These calculated values have been blurred a little, so none is exact.

Note that the approximate hybrid DFT (HSE06) (−/2−) defect level above the top of the valence band for the vacancy–magnesium complex (V_{Ga}–Mg_{Ga}) in β-Ga₂O₃ (No. 12) (remark: Mg_Ga–v_Ga(-1) has rearranged away from the named sites; Mg_Ga–v_Ga can rearrange into a lower defect) is 2.2 eV.
The approximate DFT (r2SCAN) data give the segregation energy E_seg from the Si₀.₇₅Ge₀.₂₅ interior for the Si₀.₇₅Ge₀.₂₅/Si(001) heterojunction with Sn on an interfacial Ge or Si site (1.69×10¹⁴ cm⁻²) (remark: the alloy is an ordered stand-in) as about 0.0 eV.
For a system consisting of Zn (0001) deposited on ζ-Fe2N-type Mo₂C (110), the approximate r2SCAN+rVV10 work of separation (WoS) is about 2.94 J/m².
Density functional theory with approximate DFT (r2SCAN) puts the Gibbs energy of GB segregation for Rh-doped Pd at 900 K at about 0.16 eV.
For Zn in place of Al or Ga at the interface of Al0.25Ga0.75As on GaAs(001) (1.56×10¹⁴ per cm²), approximate DFT (r2SCAN) gives the ΔE (substituting for Ga in bulk Al₀.₂₅Ga₀.₇₅As, relative to the main interface site) as 0.10 eV.
Approximate hybrid DFT (HSE06) (+/0) defect level above the top of the valence band for the hydrogen–sodium complex (Hᵢ–Na_{Cu}) in cubic Cu₂O (No. 224): about 1.3 eV.
The approximate hybrid DFT (HSE06) prediction for the (+/0) defect level below the bottom of the conduction band of the carbon–carbon complex (C_{N}–C_{N}) in cubic BN is about 6.07 eV.
Entry for the zirconium–sulfur complex (Zr_{Hf}–S_{O}) in monoclinic HfO₂ (No. 14): approximate hybrid DFT (HSE06) (0/−) defect level below the bottom of the conduction band = about -0.03 eV.
